Estimates for ideal, clean interfaces

compound, theory, remark, work of separation [J m-2]
film of Pd4Se(001) on GeAsSe(001), estimated r²SCAN+rVV10, this method failed a lab check: work of separation, 1.66
film of TiS3(10-1) on rhombohedral Ga2O3(01-12), estimated r²SCAN+rVV10, -, 0.55
film of LaPb3(110) on Nb3Si2(110), estimated r²SCAN+rVV10, -, 2.61
film of Ni(111) on PbCl2(100), estimated r²SCAN+rVV10, this method failed a lab check: work of separation, 0.99
P63/mmc LiO(10-10) on Cmcm CsCuO(010), estimated r²SCAN+rVV10, -, 0.62
film of Rh(110) on LaFeO3(100), estimated r²SCAN+rVV10, this method failed a lab check: work of separation, 1.87
film of BaMg2P2(10-11) on SrSe(100), estimated r²SCAN+rVV10, -, 0.81
film of LaBi(100) on Ag2BaGeS4(001), estimated r²SCAN+rVV10, this method failed a lab check: work of separation, 0.98